Machine-learning estimates, not calculations

Within estimated HSE06, the Ga-Zr pair (Ga(C)–Zr(Si)) in 4H-SiC (remark: shallow levels aren't counted) is found to have a (0/+) charge transition level above the VBM of 0.8 eV.